Surrogate-model predictions

- Fm-3m Co(100) on P6/mmm SrPd5(0001): ML-predicted r²SCAN+rVV10 work of separation 3.51 J m⁻²
- orthorhombic PtGeSe(010) with a tetragonal MgSiAs₂(101) overlayer: ML-predicted r²SCAN+rVV10 work of separation 0.76 J m⁻²